Formula	Symmetry	System	Functional	Remark	Result
Hf2Sb3	R-3	-	ML-r²SCAN	-	modulus of rigidity 41 GPa
Cd0.4375Hg0.5625Te/CdTe heterojunction (substrate: CdTe(001))	-	-	ML-HSE06 with spin–orbit coupling	this method failed a lab check	valence band offset ΔEv (positive if lower in CdTe) 0.3 eV
In0.125Al0.1875Ga0.6875Sb/In0.6875Al0.3125As0.25P0.75 heterojunction (substrate: Hg0.0625Cd0.9375S(001))	-	-	ML-HSE06 with spin–orbit coupling	this method failed a lab check	conduction band offset ΔEc (positive if lower in In0.125Al0.1875Ga0.6875Sb) -0.2 eV
Ru4Al	R-3	-	ML-r²SCAN	-	formation energy from the elements -0.1 eV per atom
Ca8As5Br	I-4	(100) slab	ML-r²SCAN	-	specific surface energy 0.7 J m⁻²
amorphous Sb52Zr27B21 oxynitride with 14% N	-	-	ML-r2SCAN with HSE06's shift	a learned potential made the glass; this method failed a lab check	predicted band gap energy by the Tauc method 3.5 eV
AgNbO3/PbTi0.75Hf0.25O3 heterojunction (substrate: LaAlO3(001))	-	-	an ML model of a dielectric-dependent hybrid with spin–orbit coupling	this method failed a lab check	valence band offset ΔEv (positive if lower in PbHf0.25Ti0.75O3) -0.2 eV
Mo5Si3/Ge(100) metal-semiconductor junction	-	-	ML-r2SCAN with HSE06 band edges	this method failed a lab check	n-type SBH 0.6 eV
magnesium sulfide (MgS)	Fm-3m	substitutional iridium impurity at the magnesium site (Ir_Mg), in the growth that favours it most	ML-r2SCAN with HSE06 band edges	further charges may be stable	defect formation energy at mid-gap 1.5 eV
Gd4O5	Pbca	(310) slab	ML-r²SCAN	-	ΔE_CH3* (r2SCAN) -0.3 eV
non-crystalline Y-Si-Al-O (cation ratio Y:Si:Al = 41:32:27)	-	-	ML-r²SCAN	a learned potential made the glass	formation energy E_f -3.4 eV per atom
CdMn3Se4	P-43m	one cadmium and one manganese atom with their lattice sites swapped, charge: 0	ML-r²SCAN	-	close anti-site pair energy 0.1 eV